## Cs2NbBr4F2 [C2/m, monoclinic]
ML-r²SCAN results
shear modulus: 5.8 GPa

## NaTl5Ag4S10 [P63/mcm], neutral Ag vacancy, Ag-rich
ML-r2SCAN+rVV10 results
defect formation energy: 0.78 eV

## Ti2PS2 in bilayer form
ML-r2SCAN+rVV10 results
remark: this method failed a lab check
work of separation: 0.371 J/m²

## La2RhCu [P21/m, monoclinic]
ML-r²SCAN results
plasma frequency: 3.91 eV

## La3GeS6 [Cmc21, orthorhombic], (110) face
ML-r2SCAN+rVV10 results
surface energy: 0.59 J/m²

## MnW on amorphous HfO2
ML-r²SCAN results
remark: a learned potential made the glass; this method failed a lab check
effective work function: 3.96 eV

## K2Be(Si2O4)2 [Pnma, orthorhombic]
ML-r²SCAN results
hole mass: 5.7 m_e

## YSbTe14Se9 [Pnnm, orthorhombic], neutral missing Se atom, Se-rich limit
ML-r²SCAN results
defect formation energy: 0.77 eV

## a-Al0.38Si0.33B0.29O1.67
ML-r2SCAN+rVV10 results
remark: a learned potential made the glass
density: 2.35 g/cm³

## ordered MgSn0.5Ge0.5P2 [I-4, tetragonal], substitutional Al impurity at the Ge site
an ML model of the study of a defect (r2SCAN, against HSE06's band edges) results
remark: further charges may be stable
defect's formation energy in mid-gap, under the growth that favours it: 0.39 eV

## a-Ge0.48Bi0.42Si0.1O1.79
ML-r2SCAN+rVV10 results
remark: a learned potential made the glass
formation energy: -1.70 eV/atom

## YCuTeS [P21/c, monoclinic], substitutional Cr impurity at the Cu site
ML-r2SCAN with HSE06 band edges results
remark: further charges may be stable
transition level above valence band (+1/0): 0.49 eV